Machine-learning estimates, not calculations

{"formula": "Fm-3m CoSi2(111) on P3121 AlAsO4(0001)", "xc": "ML-r2SCAN+rVV10", "remark": "this method failed a lab check: work of separation", "work of separation [J/m²]": 0.91}
{"formula": "P63/mmc Cd(10-10) on P63mc BeO(10-10)", "xc": "ML-r2SCAN+rVV10", "remark": "this method failed a lab check: work of separation", "work of separation [J/m²]": 0.53}